At the ML-r²SCAN+rVV10 with HSE06 band edges level, the monolayer zirconium trisulfide/cobalt (0001) interface (remark: this method failed a lab check) shows an electron injection barrier of 0.16 eV.

According to ML-r²SCAN+rVV10 with HSE06 band edges, the monolayer platinum diselenide/aluminum (100) interface (remark: this method failed a lab check) has an electron injection barrier of 0.94 eV.

According to ML-r²SCAN+rVV10 with HSE06 band edges, the monolayer bismuth oxybromide/iridium (100) interface (remark: this method failed a lab check) has an electron injection barrier of -0.27 eV.

According to ML-r²SCAN+rVV10 with HSE06 band edges, the monolayer zirconium diselenide/zirconium ditelluride interface (remark: this method failed a lab check) has an electron injection barrier of 0.26 eV.

According to ML-r²SCAN+rVV10 with HSE06 band edges, the monolayer indium monoselenide/ruthenium (10$\bar{1}$0) interface (remark: this method failed a lab check) has an electron injection barrier of 1.02 eV.

At the ML-r²SCAN+rVV10 with HSE06 band edges level, the monolayer tin monosulfide/zirconium (10$\bar{1}$0) interface (remark: this method failed a lab check) shows an electron injection barrier of 0.84 eV.

At the ML-r²SCAN+rVV10 with HSE06 band edges level, monolayer SnS2 on Fe(110) (remark: this method failed a lab check) shows an electron injection barrier of 0.78 eV.

According to ML-r²SCAN+rVV10 with HSE06 band edges, monolayer α-In2Se3 (octahedral In down) on Sn(100) (remark: this method failed a lab check) has an electron injection barrier of -0.46 eV.

At the ML-r²SCAN+rVV10 with HSE06 band edges level, the monolayer platinum disulfide/tin (101) interface (remark: this method failed a lab check) shows an electron injection barrier of 0.78 eV.

According to ML-r²SCAN+rVV10 with HSE06 band edges, the monolayer indium monoselenide/silver (100) interface (remark: this method failed a lab check) has an electron injection barrier of 0.12 eV.

At the ML-r²SCAN+rVV10 with HSE06 band edges level, monolayer antimonene on Ti(0001) (remark: this method failed a lab check) shows an electron injection barrier of 0.84 eV.

According to ML-r²SCAN+rVV10 with HSE06 band edges, the monolayer α-In$_2$Se$_3$ (octahedral indium down)/niobium nitride (100) interface (remark: this method failed a lab check) has an electron injection barrier of -0.41 eV.